These calculated values have been blurred a little, so none is exact

With approximate hybrid DFT (HSE06), we obtain for the B_Si-B_Si complex in beta-silicon carbide an Eb for (B_Si-B_Si)^× formed from B_Si^× + B_Si^× (positive = bound) of 1.36 eV.